Estimates, from a fitted model

Columns: ML-estimated C_11 [GPa]; ML-estimated thermal conductivity [W/m·K]; ML-estimated volume per atom [Å³]; ML-estimated Vickers hardness [HV]; ML-estimated formation enthalpy [eV/atom]
Ag3 Zn1, 113 206 16.32 140 -0.04
Br2 Ca1 O6, 61 1.96 15.42 240 -0.78
Al1 As1 S4 (I-4, tetragonal), 39.7 2.86 23.6 210 -0.58
Ba3 O8 Sb2, 112 2.13 16.35 400 -2.52
InPd3, 198 56 15.71 250 -0.48
B2 Co2 N1 Y1, 347 21.5 10.61 1500 -0.78
Gd1 La2 Zn16, 132 18.5 17.75 440 -0.32
germanous oxide (P63/mmc, hexagonal), 97 6.6 15.36 400 -1.40
As1 Cd1 F8 K1, 45.0 1.24 14.79 140 -2.50
In2 O7 Pt2, 350 12.4 11.36 1200 -1.23
V0.73Cr0.27 (Im-3m, cubic), 273 39.2 13.28 360 -0.03
Tl3SbSe3, 30.5 0.318 29.5 59 -0.35
K0.55Cs1.45, 3.59 21.2 103.1 19 -0.05
Ge2 Mn1, 170 10.6 15.04 480 -0.07
V0.68Cr0.32, 302 44.6 13.23 480 -0.04
Ce1 Ga1, 93 5.1 26.1 280 -0.65
Si1 Y3, 104 2.29 27.3 300 -0.55
Al0.8Co6.32Ir0.616W0.264, 253 20.2 11.80 460 -0.12
SeF6, 8.9 1.47 14.77 100 -1.62
V0.85Cr0.15, 253 33.5 13.48 290 -0.02
Mn1 O9 Pb3 Ta2, 168 1.46 13.72 490 -2.25
Cu0.99Rh0.01, 170 321 11.79 220 0.00
Co1 Nb2 O9 Sr3, 239 1.95 12.77 900 -2.98
Mn2.43Fe0.47Sr0.12Al1.98Te2.76C0.24O12, 130 1.81 13.20 521 -2.02